According to ML-r2SCAN+U, Sr2ZnInO6 (space group Fm-3m) has an interband ε2 (0.5 eV) of 17.4.

At the ML-DFT-r2SCAN level, ZrW<sub>2</sub>Ga<sub>2</sub> (space group Pmm2) shows an interband ε2 (0.5 eV) of 51.

According to ML-DFT-r2SCAN, La<sub>2</sub>Y<sub>31</sub>Te<sub>3</sub>Pt<sub>6</sub> (space group I4/mcm) has an interband ε2 (0.5 eV) of 67.

At the ML-DFT-r2SCAN level, Mg<sub>6</sub>Mo<sub>5</sub>Ir (space group Immm) shows an interband ε2 (0.5 eV) of 62.

According to ML-DFT-r2SCAN, Y<sub>6</sub>C<sub>2</sub>ON<sub>2</sub> (space group C2/m) has an interband ε2 (0.5 eV) of 11.3.

At the ML-DFT-r2SCAN level, YPt<sub>2</sub>Al<sub>2</sub> (space group I4/mmm) shows an interband ε2 (0.5 eV) of 64.

According to ML-DFT-r2SCAN, ZrW<sub>5</sub>C<sub>4</sub> (space group C2/m) has an interband ε2 (0.5 eV) of 68.

At the ML-DFT-r2SCAN level, LuCuAl (space group P6<sub>3</sub>mc) shows an interband ε2 (0.5 eV) of 39.9.

At the ML-DFT-r2SCAN level, YLa<sub>2</sub>ZnC (space group P4/mmm) shows an interband ε2 (0.5 eV) of 37.1.

According to ML-DFT-r2SCAN, V<sub>5</sub>Al<sub>3</sub>O (space group P-1) has an interband ε2 (0.5 eV) of 55.

At the ML-DFT-r2SCAN level, YRh<sub>2</sub>B<sub>2</sub>C (space group I4/mmm) shows an interband ε2 (0.5 eV) of 25.1.

According to ML-DFT-r2SCAN, Mn3P (space group Pnma) has an interband ε2 (0.5 eV) of 60.